Estimates, from a fitted model

# ML-estimated formation enthalpy [eV/atom]; ML-estimated mean atomic volume [Å³]; ML-estimated melting point [K]; ML-estimated Young modulus [GPa]
Na2Ge2O5 (sodium digermanate) = -2.05 13.84 1196 77
MnAg3Se2 = -0.32 20.5 1122 45
Zn7N3 = 0.01 12.87 1031 130
AsN = 0.16 15.14 882 110
Ce0.2V0.8O2 = -2.77 12.73 1528 110
La2Ga3Br15 = -1.57 32.7 650 21
CaCuSn4 = -0.31 24.5 793 57
GaB3 = 0.03 9.65 1328 260
NaTm2VSi2O10 = -3.21 12.04 1565 150
Cu1.8S0.2Se0.8 = -0.18 16.43 1223 54
K2CuCl6 = -1.34 25.6 590 17
DyBa = -0.01 44.6 1181 25
HfGe3 (P63/mmc) = -0.44 17.71 1392 180
LaDyAl3Ru = -0.60 20.7 1555 120
Co2O3 = -1.27 8.95 1777 290
Ce3Rh = -0.47 28.7 881 33